Surrogate-model predictions

| Formula | Space group | System | Functional | Remark | Result |
|---|---|---|---|---|---|
| anatase O2Ti | - | Nb(Ti)–Zr(Ti) center | estimated HSE06 | - | association energy (energy cost of separating the pair) for neutral defects -0.04 eV |
| AlN | - | Nb(Al)–V(N) center | surrogate HSE06 | shallow levels aren't counted | trap depth E_c − E_t (+3/+2) 3.75 eV |
| tetragonal O3SrTi | - | O-vacancy-assisted migration of O-site F, singly positive | ML-HSE06 | - | migration barrier 1.86 eV |
| HfZrO4 | Pc | Mg on Zr's site next to a vacancy of O, an ordered alloy | ML-estimated HSE06 | - | association energy (energy cost of separating the pair) for n-type limit, E_F = E_c -0.47 eV |
| cubic O3Sc2 | - | Ta(Sc)–Ta(Sc) center | ML-HSE06 | - | association energy (energy cost of separating the pair) for Ta(Sc)× + Ta(Sc)• -> (Ta(Sc)-Ta(Sc))• 0.58 eV |
| diamond cubic Si | Fd-3m | Sb on Si's site next to interstitial Fe | ML-predicted HSE06 | - | association energy (energy cost of separating the pair) for Sb(Si)• + Fe(i)• -> (Sb(Si)-Fe(i))•• -0.4 eV |
| AlAs | - | Zn(i) migration, net charge 0 | ML-estimated r2SCAN | - | migration barrier 0.85 eV |
| monoclinic HfO2 | - | C(i)–Na(i) center | ML-predicted HSE06 | shallow levels aren't counted | trap depth E_c − E_t (+2/+1) 2.91 eV |
| rhombohedral AlLaO3 | R-3c | I(O)–La(i) center | ML-predicted HSE06 | shallow levels aren't counted | trap level E_t − E_v (+4/+3) 4.17 eV |
| rutile O2Sn | P42/mnm | Mg(Sn)–N(i) center | ML-estimated HSE06 | shallow levels aren't counted | trap level E_t − E_v (+1/0) 1.48 eV |
| h-BN | P63/mmc | Mg on B's site next to Ti on B's site | ML-predicted HSE06 | - | association energy (energy cost of separating the pair) for Mg(B)′ + Ti(B)× -> (Mg(B)-Ti(B))′ 0.66 eV |
| rutile GeO2 | P42/mnm | S(O)–Sc(Ge) center | ML-HSE06 | shallow levels aren't counted | trap level E_t − E_v (0/-1) 1.52 eV |